Estimates from a network trained on simulations for possibly hypothetical materials (not calculations).

Q: What does ML-DD-RSH-CAM give for interstitial H in Zr3TiO8 in I-42m (remark: further charges may be stable)?
A: The (+/0) defect level above the top of the valence band is 4.56 eV.

Q: What does ML-DD-RSH-CAM give for In-site Sn (SnIn) in InLiMo3O8 in P3m1, No. 156 (remark: further charges may be stable)?
A: The (+/0) defect level above the top of the valence band is 2.58 eV.

Q: What does ML-DFT-HSE06 give for the O self-interstitial (O_i) in CaLu2O4 in Cmcm, No. 63 (remark: further charges may be stable)?
A: The (+/0) defect level above the top of the valence band is 0.56 eV.

Task: estimate the ML-DFT-HSE06 result for Al on Be's site in BeMnGe2As4 in I-4 (remark: further charges may be stable).
Answer: (+/0) defect level above the top of the valence band 1.20 eV

Q: What does ML-r²SCAN with HSE06 band edges give for Cl on O's site in BaAg2O2 in I41/amd (remark: further charges may be stable)?
A: The (+/0) defect level above the top of the valence band is 2.32 eV.

Q: What does ML-r²SCAN with HSE06 band edges give for Sr-site La (LaSr) in GaN3Sr3 in P6_3/m, No. 176 (remark: further charges may be stable)?
A: The (+/0) defect level above the top of the valence band is 1.39 eV.

Q: What does ML-DFT-HSE06 give for interstitial H in TeSe2 in R-3m (remark: further charges may be stable)?
A: The (+/0) defect level above the top of the valence band is 0.37 eV.

Task: estimate the ML-DFT-HSE06 result for an interstitial H atom (H_i) in CuO2Sc in P6_3/mmc, No. 194 (remark: further charges may be stable).
Answer: (+/0) defect level above the top of the valence band 1.30 eV

Q: What does ML-r²SCAN with HSE06 band edges give for a Ga-on-Am antisite defect (GaAm) in Am3Ga5O12 in Ia-3d, No. 230 (remark: further charges may be stable)?
A: The (+/0) defect level above the top of the valence band is 1.18 eV.

Task: estimate the ML-DD-RSH-CAM result for Ba-site K (KBa) in 9R-BaO3Si (remark: further charges may be stable).
Answer: (+/0) defect level above the top of the valence band 0.87 eV

Task: estimate the ML-DFT-HSE06 result for P on In's site in In3AlP4 in P-43m (remark: further charges may be stable).
Answer: (+/0) defect level above the top of the valence band 1.31 eV

Task: estimate the ML-r²SCAN+rVV10 with HSE06 band edges result for Sr-site Dy (DySr) in Bi2Mg2Sr in P-3m1, No. 164 (remark: further charges may be stable; 4f levels left out).
Answer: (+/0) defect level above the top of the valence band 1.12 eV